These calculated values have been blurred a little, so none is exact

The Al-on-Hf substitution immediately neighbouring substitutional Si on the Hf site in o-HfO2 (space group Pca21) was studied in approximate HSE06, where its binding energy when E_F lies at mid-gap equals 0.91 eV.

Within approximate HSE06, a C atom occupying an O site in alpha-Al2O3 (space group R-3c) is found to have a depth of the +2/0 level below the CBM of 5.25 eV.

Within approximate HSE06, Ga occupying one Si site immediately neighbouring the V_Si defect in 4H-SiC (space group P63mc) (remark: Ga_Si–v_Si(-4) may not be converged; Ga_Si–v_Si can rearrange into a lower defect) is found to have a CBM-referenced depth of ε(-3/-4) of 0.34 eV.

Within approximate HSE06, one Be atom in place of a host Ga atom and substitutional Zn on the Ga site on neighbouring sites in alpha-GaN is found to have a binding energy of the neutral pair of 0.53 eV.